- Ba2Sr4Zn3F21 (#1): ML-r2SCAN predicted energy band gap 0.22 eV
- FrLi3Al8Sb4Te8 (#1): ML-r2SCAN+D4 predicted energy band gap 1.77 eV
- PtZnNb4 (#123): ML-r2SCAN predicted energy band gap 0.00 eV
- Al2SeS5 (#1): ML-r2SCAN+rVV10 predicted energy band gap 1.82 eV
- AlO9Sn2 (R-3m): ML-r2SCAN predicted energy band gap 0.07 eV
- SrYAgS3 (Cmcm): ML-r2SCAN predicted energy band gap 2.13 eV
- Mg7Hg16Zn8NbO32 (P1): ML-r2SCAN+rVV10 predicted energy band gap 0.00 eV
- Zr7Ir5 (C2/m): ML-r2SCAN predicted energy band gap 0.00 eV